Estimated by a model fitted to DFT

- Pm-3m TiRe (110)/P6/mmm LaGa2 (0001) interface: ML-r2SCAN+rVV10 work of separation 3.7 J/m2
- P-62m Pd2Si (0001)/P63/mmc C (0001) interface: ML-r2SCAN+rVV10 work of separation 0.54 J/m2
- P-6m2 TaN (10-11)/Fm-3m Rh2P (100) interface: ML-r2SCAN+rVV10 work of separation 5.29 J/m2
- Pm-3m LaAlO3(100) on Cmcm La3TaO7(100): ML-r2SCAN+rVV10 work of separation 2.47 J/m2
- Fdd2 Y3Ge5 (010)/Pm-3m RuAl (111) interface: ML-r2SCAN+rVV10 work of separation 4.04 J/m2
- I4/mcm CuAl2 (101)/Cmcm BaZnOS (010) interface: ML-r2SCAN+rVV10 (remark: this method failed a lab check: work of separation) work of separation 0.68 J/m2
- Cmcm CaSO4 (010)/P4/nmm LiOH (001) interface: ML-r2SCAN+rVV10 work of separation 0.3 J/m2
- P63mc MoN (10-11)/Pm-3m PrCd (110) interface: ML-r2SCAN+rVV10 work of separation 2.75 J/m2
- Fm-3m HoTe (100)/P63/mmc C (0001) interface: ML-r2SCAN+rVV10 work of separation 0.36 J/m2
- Pm-3m Cu3Au (100)/P213 ZrOS (100) interface: ML-r2SCAN+rVV10 (remark: this method failed a lab check: work of separation) work of separation 1.85 J/m2
- Cmcm CaAg (001)/Pm-3m Ni3Ge (110) interface: ML-r2SCAN+rVV10 work of separation 2.69 J/m2
- P-6m2 ZrTe (10-11)/Pm-3m Ni3Si (100) interface: ML-r2SCAN+rVV10 work of separation 3.61 J/m2
- P63/mmc NiAs (10-11)/Cmcm TaB (010) interface: ML-r2SCAN+rVV10 work of separation 4.6 J/m2
- P6/mmm TaB2 (10-11)/R3c BiAlO3 (11-20) interface: ML-r2SCAN+rVV10 (remark: this method failed a lab check: work of separation) work of separation 1.93 J/m2
- Pm-3n V3Sn(100) on P63mc Ru7B3(10-10): ML-r2SCAN+rVV10 work of separation 5.31 J/m2
- Pm-3m BaSnO3(100) on P4/nmm LaOF(101): ML-r2SCAN+rVV10 work of separation 1.33 J/m2
- Pm-3m Ca3BiN(100) on Pnma Sr2Si(100): ML-r2SCAN+rVV10 work of separation 1.45 J/m2
- P-62m CaAgP (10-10)/I222 Ag2BaSnS4 (010) interface: ML-r2SCAN+rVV10 work of separation 1.1 J/m2
- Cu3Au (111)/MoN-terminated MoN (11−20) (δ-MoN structure) interface: ML-r2SCAN+rVV10 (remark: this method has passed no lab check, and failed one on pairs that react) work of separation 2.76 J/m2
- P63/mmc Ti (10-10)/R-3m CsICl2 (10-11) interface: ML-r2SCAN+rVV10 (remark: this method failed a lab check: work of separation) work of separation 2.44 J/m2
- P42/mnm TaO2 (101)/R-3m B13C2 (01-12) interface: ML-r2SCAN+rVV10 work of separation 3.56 J/m2
- P63/mmc Ti (0001)/P4/mmm Ba2Nb5O9 (001) interface: ML-r2SCAN+rVV10 work of separation 2.82 J/m2
- Pm-3m LaPd3 (111)/Pbcn W2C (101) interface: ML-r2SCAN+rVV10 work of separation 3.07 J/m2
- Pm-3m NbO (100)/R-3m KSmS2 (10-14) interface: ML-r2SCAN+rVV10 (remark: this method failed a lab check: work of separation) work of separation 1.62 J/m2